Estimated by a model fitted to DFT

{"compound": "HfO2", "space_group": "Pca21", "system": "N migration by the interstitial mechanism, polar orthorhombic, charge +1", "method": "ML-estimated r2SCAN", "migration energy [eV]": 1.29}
{"compound": "β-Si3N4", "system": "Sn on interstitial sites in the +4 charge state", "method": "surrogate HSE06", "diffusion barrier [eV]": 0.55}
{"compound": "GaN", "space_group": "P63mc", "system": "mobile interstitial Pd with charge +1, wurtzite", "method": "estimated r2SCAN", "rate-limiting migration barrier [eV]": 0.86}
{"compound": "Co", "space_group": "P63/mmc", "system": "Hf migration by the vacancy mechanism, hcp, on Co's site, paired with a vacancy of Co", "method": "ML-estimated r2SCAN", "long-range migration barrier [eV]": 1.08}
{"compound": "zinc-blende ZnSe", "system": "P_i, q = 0", "method": "ML-estimated r2SCAN", "long-range migration barrier [eV]": 0.74}
{"compound": "GaP", "space_group": "F-43m", "system": "migration of interstitial carbon, zinc-blende, charge -2", "method": "ML-r2SCAN", "diffusion barrier [eV]": 1.1}
{"compound": "SiC", "space_group": "P63mc", "system": "Ta migration by the interstitial mechanism, 4H, charge -1", "method": "surrogate HSE06", "diffusion barrier [eV]": 2.21}
{"compound": "BeO", "system": "+2 state of the W interstitial, wurtzite", "method": "ML-estimated r2SCAN", "migration barrier [eV]": 2.22}
{"compound": "AlN", "space_group": "P63mc", "system": "Cr migration by the interstitial mechanism, wurtzite, charge +1", "method": "surrogate r2SCAN", "long-range migration barrier [eV]": 2.14}
{"compound": "TiN", "system": "vacancy-mediated Ru_N (V_N partner), rock-salt", "method": "ML-r2SCAN", "hopping barrier for long-range diffusion [eV]": 3.79}
{"compound": "SiGe", "space_group": "F-43m", "system": "interstitial O atom carrying total charge -2, ordered zinc-blende", "method": "estimated HSE06", "migration barrier [eV]": 1.72}
{"compound": "MgO", "system": "Cl interstitial in the +1 charge state, rock-salt", "method": "ML-r2SCAN", "hopping barrier for long-range diffusion [eV]": 1.97}
{"compound": "SnO", "system": "C interstitial [+2], tetragonal", "method": "surrogate HSE06", "activation energy for migration [eV]": 1.16}
{"compound": "GaAs", "space_group": "F-43m", "system": "Sn on interstitial sites, q = +4, zinc-blende", "method": "ML-r2SCAN", "migration barrier [eV]": 1.86}
{"compound": "NiSi2", "space_group": "Fm-3m", "system": "Cl on Ni moving with a neighbouring V_Ni, fluorite-type", "method": "estimated r2SCAN", "energy barrier for diffusion (excluding formation) [eV]": 2.82}
{"compound": "YOF", "space_group": "R-3m", "system": "W on interstitial sites in charge state +2, rhombohedral", "method": "ML-predicted r2SCAN", "migration barrier [eV]": 1.91}